Estimates from a network trained on simulations for materials that may not exist.

- SnSe (space group Imm2): ML-r²SCAN+SOC conduction spin splitting 49.2 meV
- monoclinic V2H10O3S (space group #14): ML-r²SCAN+SOC conduction spin splitting 0.0 meV
- monoclinic RbAsO(SeO4)2 (space group #14): ML-r²SCAN+SOC conduction spin splitting 0.0 meV
- trigonal Cs2MgS2 (space group #164): ML-r²SCAN+SOC conduction spin splitting 0.0 meV
- triclinic Au10Ge3S11 (space group #2): ML-r²SCAN+SOC conduction spin splitting 0.0 meV
- Si8H12CNO3 (space group P21): ML-r²SCAN+SOC conduction spin splitting 0.0 meV
- monoclinic Bi2BeS4 (space group #14): ML-r²SCAN+SOC conduction spin splitting 0.0 meV
- N36H30Cl4O2P2Sc (space group P-1): ML-r²SCAN+SOC conduction spin splitting 0.0 meV
- cubic Sc2(SO3)3 (space group #199): ML-r²SCAN+SOC conduction spin splitting 0.2 meV
- monoclinic Nd5Ta3SeO14 (space group #4): ML-r²SCAN+SOC conduction spin splitting 2.4 meV
- trigonal Ca2GeBr6 (space group #162): ML-r²SCAN+SOC conduction spin splitting 0.0 meV
- monoclinic KBBr4 (space group #11): ML-r²SCAN+SOC conduction spin splitting 0.0 meV